Sr5Cu2B2H12F8 in C2/c by ML-HSE06 -> predicted band gap 3.6 eV
Ni2CoO3 in Immm by ML-HSE06 -> predicted band gap 3.8 eV